Output of a DFT surrogate for materials that may not exist (not first-principles results):

[ML-r2SCAN] Eu4Os6O19 [No. 197]: imaginary dielectric function ε2 (interband only) at 0.75 eV = 15.0
[ML-r2SCAN] SrNi2Ta [No. 166]: imaginary dielectric function ε2 (interband only) at 0.75 eV = 25.6
[ML-r2SCAN] Al18Cu2Ge7Ir49Pd [No. 139]: imaginary dielectric function ε2 (interband only) at 0.75 eV = 48.6
[ML-r2SCAN] Ca11Al3Si3Ge12S9 [No. 3]: imaginary dielectric function ε2 (interband only) at 0.75 eV = 3.12
[ML-r2SCAN] ordered Pt2Hg0.5Cd0.5B [No. 121]: imaginary dielectric function ε2 (interband only) at 0.75 eV = 30.5
[ML-r2SCAN] Y2MgCu3 [No. 164]: imaginary dielectric function ε2 (interband only) at 0.75 eV = 61
[ML-r2SCAN] Ga2SbSe [P-3m1]: imaginary dielectric function ε2 (interband only) at 0.75 eV = 0.96
[ML-r2SCAN+rVV10] Pd5As3 [No. 44]: imaginary dielectric function ε2 (interband only) at 0.75 eV = 56
[ML-r2SCAN] Sr4Zn5GaMoPt3 [P21/m]: imaginary dielectric function ε2 (interband only) at 0.75 eV = 41.6
[ML-r2SCAN] Sc3Al2In4Fe8 [No. 10]: imaginary dielectric function ε2 (interband only) at 0.75 eV = 47.0
[ML-r2SCAN] SrSc2Zn2 [I4/mmm]: imaginary dielectric function ε2 (interband only) at 0.75 eV = 33.6
[ML-r2SCAN] Ba5CdAl5 [No. 187]: imaginary dielectric function ε2 (interband only) at 0.75 eV = 31.3
[ML-r2SCAN] Pd2TiGe [No. 139]: imaginary dielectric function ε2 (interband only) at 0.75 eV = 37.2
[ML-r2SCAN] Zr4SnTe3 [No. 187]: imaginary dielectric function ε2 (interband only) at 0.75 eV = 40.7
[ML-r2SCAN] Y7Al2Se2 [No. 44]: imaginary dielectric function ε2 (interband only) at 0.75 eV = 31.6
[ML-r2SCAN] ZrMg2Rh3 [No. 123]: imaginary dielectric function ε2 (interband only) at 0.75 eV = 44.4
[ML-r2SCAN+rVV10] LaPdSb3 [No. 57]: imaginary dielectric function ε2 (interband only) at 0.75 eV = 42.5
[ML-r2SCAN] La2Au2In [No. 127]: imaginary dielectric function ε2 (interband only) at 0.75 eV = 47.3
[ML-r2SCAN] ZrRhPdAl [No. 216]: imaginary dielectric function ε2 (interband only) at 0.75 eV = 45.5
[ML-r2SCAN] Rb3Mg4F12 [No. 229]: imaginary dielectric function ε2 (interband only) at 0.75 eV = 0.60
[ML-r2SCAN] Y2AlN [No. 166]: imaginary dielectric function ε2 (interband only) at 0.75 eV = 11.6
[ML-r2SCAN] Ca3Sc3Ga12PdRh2 [No. 71]: imaginary dielectric function ε2 (interband only) at 0.75 eV = 36.7
[ML-r2SCAN] ZrTm2Ir3 [P4/mmm]: imaginary dielectric function ε2 (interband only) at 0.75 eV = 48.1
[ML-r2SCAN] Ti17Mn3NbFe3Ir12 [No. 123]: imaginary dielectric function ε2 (interband only) at 0.75 eV = 36.5